ML estimates for real and hypothetical materials.

When a hexagonal C(0001)/cubic TbNiSb(110) junction is calculated with ML-r2SCAN+rVV10 (remark: this method failed a lab check), the interfacial work of separation is 0.51 J/m2.
We ran ML-DFT-r2SCAN on the (111) surface of SnO2 (space group Pa-3) and found that its ionization energy is 7.91 eV.
We ran ML-DFT-r2SCAN on LiHF₂ (space group I4/mcm) and found that its me* is 0.65 m₀.
We ran ML-DFT-r2SCAN on spinel AgIn₅S₈ and found that its static dielectric constant ε0 is 13.0.
When the (010) TiNb₄Mo₃ surface (space group Cmm2) is calculated with ML-DFT-r2SCAN, the electron work function is 4.57 eV.
When Co(0001) on TeO2(101) (paratellurite structure) is calculated with ML-r2SCAN+rVV10 with HSE06 band edges, the electron injection barrier is 1.79 eV.
We ran ML-r2SCAN+rVV10 on the (210) CaZrN surface (space group P4/nmm) and found that its electron work function is 2.89 eV.
We ran ML-DFT-r2SCAN on the (010) surface of Gd2CoIrO6 (space group P21/c) and found that its surface energy is 1.56 J/m2.
We ran ML-r2SCAN+rVV10 on BaCa₂As₄ (space group Fdd2) and found that its hole mass is 1.57 m₀.
We ran ML-DFT-r2SCAN on BaZn3S4 (space group I-42m) and found that its shear modulus G is 23.0 GPa.
We ran ML-r2SCAN+rVV10 on KRbNaLiSe₂ (space group Ibam) and found that its me* is 0.29 m₀.
We ran ML-DFT-r2SCAN on Al with As in solid solution (550 K) and found that its segregation free energy at grain boundaries (ΔF_seg) is -0.49 eV.